Estimates, from a fitted model

Columns: ML-estimated atomic volume [Å³ per atom]; ML-estimated formation enthalpy [eV atom⁻¹]; ML-estimated bulk modulus B [GPa]; ML-estimated Young's modulus [GPa]
Yb2ZnS4 = 23 -1.81 73 76
LiBaAsC2O6 = 13.2 -1.98 44.0 55
SiRhS (P213) = 15.3 -0.70 157 230
Co₀.₃Fe₀.₇N₃SeO₃ = 14.7 -0.48 33.7 46
TmAl2Pd (Cmcm) = 18.2 -0.82 106 150
CsLi₅Te₃ = 28 -1.19 20.7 34
Li₉ZnSiP₅ = 15.7 -0.75 47.2 90
PbZr0.92Hf0.08O3 = 14.4 -2.70 113 140